Estimates, from a fitted model

For each compound: ML-estimated linear thermal expansion coefficient [10⁻⁶ K⁻¹]; ML-estimated atomic volume Ω [Å³ per atom]; ML-estimated formation enthalpy [eV per atom]
In5Ni4: 14.7, 16.78, -0.22
Ti2PdC (P63/mmc): 8.9, 13.25, -0.75
Ag3CrHgS4: 11.3, 21.2, -0.35
SrAg2GeSe4: 15.5, 25.3, -0.77
Mo0.74V0.26: 6.3, 15.03, -0.10
LiTi2S4: 18.3, 18.13, -1.55
Ba2HgBi2: 17.5, 38.1, -0.84
KScSiO4: 9.7, 13.43, -3.28